Estimates from a network trained on simulations:

crystal	space group	method	width of hyperbolic range [eV]
tetragonal Au₄Ba₂Ge₃Pd	P4̄m2	ML-r2SCAN	0.000
tetragonal Au₂GaYZn	I4̄m2	ML-r2SCAN	0.000